Machine-learning estimates, not calculations

1. aluminum nitride, complex formed by vanadium at an interstitial site and a zinc dopant on an aluminum site: estimated hybrid DFT (HSE06) (remark: shallow levels aren't counted) (1+/0) level relative to the valence band maximum 3.36 eV
2. Si (Fd-3m), Na migration by the vacancy mechanism, diamond-cubic, on Si's site, paired with a vacancy of Si, charge +1: surrogate r2SCAN hopping barrier for long-range diffusion 1.86 eV
3. zinc-blende GaAs, Pd on interstitial sites [+1]: estimated r2SCAN migration barrier 0.26 eV
4. wurtzite ZnO (P63mc), indium on the zinc site beside an iron atom occupying a zinc site: ML-predicted HSE06 binding energy (positive if they attract) (Fe_Zn(+1) + In_Zn(+1) → Fe_Zn–In_Zn(+2)) -0.4 eV
5. Al2O3 (C2/m), Al-site Sr with an adjacent Al vacancy in the -4 charge state, θ-phase: ML-HSE06 migration enthalpy 2.98 eV
6. 4H-SiC, Ga_C substitution next to substitutional selenium on the silicon sublattice: surrogate HSE06 binding energy associated with Ga_C(0) + Se_Si(+2) → Ga_C–Se_Si(+2) 1.17 eV
7. TiO2, F(i)^+1, anatase: estimated HSE06 kinetic barrier to long-range diffusion 2.07 eV
8. rutile GeO2 (P42/mnm), Al_Ge-Mg_Ge complex: surrogate HSE06 stabilization energy of the pair in Al_Ge(-1) + Mg_Ge(0) → Al_Ge–Mg_Ge(-1) 0.38 eV
9. tetragonal SrTiO3, oxygen vacancy beside germanium replacing a strontium atom: estimated HSE06 binding energy for Ge_Sr(0) + v_O(+2) → Ge_Sr–v_O(+2) 0.34 eV
10. zinc-blende BAs, +3 state of diffusing Sb interstitials: ML-predicted HSE06 long-range migration barrier 2.62 eV
11. bixbyite In2O3 (Ia-3), Ca on In's site next to Zn on In's site: ML-predicted HSE06 association energy for Ca_In(0) + Zn_In(+1) → Ca_In–Zn_In(+1) 1.09 eV
12. monoclinic HfO2, Sn atom occupying a Hf site paired with a N atom at an interstitial site: surrogate HSE06 stabilization energy of the pair in Sn_Hf(-2) + N_i(-3) → Sn_Hf–N_i(-5) -0.76 eV